This document contains no calculations or measurements, only machine-learned estimates of what each named method would give. Some random noise has been added.

Based on ML-DFT-HSE06, the pairing energy (neutral pair from neutral constituents, isolated defects minus complex) for fluorine substituting for arsenic next to aluminum at an interstitial site in cubic BAs is estimated at 4.28 eV.
Turning to C on Te's site next to interstitial B in zinc-blende CdTe (F-43m), the ML-DFT-HSE06 E_bind (neutral defects, > 0 is attractive) amounts to 3.7 eV.
Using ML-DFT-HSE06, we find that the binding energy Eb for neutral pair from neutral constituents (> 0 is attractive) for a pair made of an interstitial hafnium atom and a tin dopant on a silicon site in quartz (SiO2) (P3221, trigonal) is 4.8 eV.
The ML-DFT-HSE06 value of the E_bind for neutral pair from neutral constituents (positive means attraction) for C substituting for Se paired with Ag at an interstitial site (C(Se)–Agᵢ) in zinc-blende ZnSe (F4̄3m, no. 216) is 3.0 eV.
The ML-DFT-HSE06 functional places the binding energy (positive if they attract) (between neutral defects) for a substitutional O impurity at the F site next to a substitutional Te impurity at the F site in cubic calcium difluoride at 1.73 eV.
Result for Zn_{i}–Se_{Te} in cubic cadmium(II) telluride, ML-DFT-HSE06 level, pair binding energy (> 0 is attractive) for neutral pair from neutral constituents: 0.6 eV.
